Estimated by a model fitted to DFT

ML-predicted HSE06 predicts that Ge on Ca's site next to Zn on Ca's site in fluorite CaF2 (remark: shallow levels aren't counted) has a thermodynamic charge transition level (-3/-4) from the valence band of 8.66 eV. ML-predicted HSE06 predicts that Fe on Hf's site next to Sr on Hf's site in m-HfO2 has a binding energy (Fermi level at mid-gap) of -0.13 eV. ML-predicted HSE06 predicts that a nearest-neighbor pair of a vacant Zr site and a vacancy on the Zr site in monoclinic ZrO2 [P21/c] has an energy gain upon v_Zr(-1) + v_Zr(0) → v_Zr–v_Zr(-1) of 1.31 eV. ML-estimated HSE06 predicts that the Sn-on-Al substitution and substitutional As on the Al site on neighbouring sites in alpha-Al2O3 [R-3c] has a Fermi-level-dependent binding energy at mid-gap of 0.22 eV. surrogate HSE06 predicts that a Se_O substitution paired with a vacancy on the silicon site in α-quartz SiO2 [P3221] has a fixed-charge binding energy for Se_O(0) + v_Si(-1) → Se_O–v_Si(-1) of 5.95 eV. surrogate HSE06 gives the Ta_Sc-Zr_Sc complex in cubic Sc2O3 [Ia-3] a pair binding energy for a Fermi level at the conduction band's bottom of 0.23 eV. ML-predicted HSE06 gives the Hf_Si-Te_N pair in β-Si3N4 (remark: shallow levels aren't counted) a thermodynamic +2/+1 level above the valence band of 0.67 eV. ML-estimated HSE06 gives a cobalt atom at an interstitial site next to a silicon atom at an interstitial site in diamond cubic Si [Fd-3m] a complex binding energy, Co_i(0) + Si_i(0) → Co_i–Si_i(0) of 1.56 eV.